Task: estimate the ML-r²SCAN result for K₂NiC₂ in P3̄m1 (absolute temperature 300 K).
Answer: isotopically pure lattice thermal conductivity 8.6 W/(m K)

Task: estimate the ML-r²SCAN+rVV10 result for GaCuS in I4̄m2.
Answer: mean lattice thermal conductivity with one isotope of each element at 300 K by the Boltzmann equation in r2SCAN 6.7 W/(m K)